Machine-learning estimates, not calculations

1. silicon, Ga at a site normally held by Si with B on the Si sublattice as its nearest neighbour: ML-HSE06 (remark: shallow levels aren't counted) -1/-2 thermodynamic level (from VBM) 0.44 eV
2. wurtzite ZnO [P63mc], interstitial O atom adjacent to Fe on the Zn sublattice: ML-HSE06 (remark: shallow levels aren't counted) (+1/0) level measured from the valence band maximum 1.76 eV
3. cubic Y2O3 [Ia-3], As on the Y site paired with the O vacancy: estimated HSE06 (remark: shallow levels aren't counted) transition level above valence band (+4/+2) 2.01 eV
4. monoclinic ZrO2 [P21/c], Ti on Zr's site next to interstitial Mn: ML-predicted HSE06 (remark: shallow levels aren't counted) transition level for +4/+3 relative to the VBM 1.18 eV
5. A-type La2O3, complex of one Fe atom in place of a host La atom and Sr on the La sublattice at nearest-neighbour separation: ML-estimated HSE06 (remark: shallow levels aren't counted) transition level above valence band (-1/-2) 2.88 eV
6. wurtzite GaN, Hf at a Ga site beside a C_Ga substitution: ML-estimated HSE06 (remark: shallow levels aren't counted) +1/0 level relative to the VBM 3.02 eV
7. zinc-blende SiC, In on C's site next to S on C's site: surrogate HSE06 (remark: shallow levels aren't counted) thermodynamic +2/+1 level above the valence band 0.72 eV
8. germanium, first-neighbour pair formed by Cl at an interstitial site and a single As atom replacing Ge: ML-predicted HSE06 (remark: shallow levels aren't counted) +1/0 charge-state transition energy above the VBM 0.33 eV
9. cubic GaAs, Al_Ga-C_i pair: surrogate HSE06 (remark: shallow levels aren't counted) (0/-1) level measured from the valence band maximum 1.11 eV
10. beta-Si3N4 [P63/m], lithium atom occupying a silicon site next to a Zr_Si substitution: estimated HSE06 (remark: shallow levels aren't counted) (-2/-3) level measured from the valence band maximum 2.52 eV
11. beta-Ga2O3 [C2/m], complex of an extra O atom between lattice sites and one Li atom in an interstitial position at nearest-neighbour separation: ML-HSE06 (remark: shallow levels aren't counted) thermodynamic +2/+1 level above the valence band 0.97 eV
12. C [Fd-3m], O at an interstitial site directly beside the C interstitial: estimated HSE06 (remark: shallow levels aren't counted) (0/-1) level measured from the valence band maximum 3.89 eV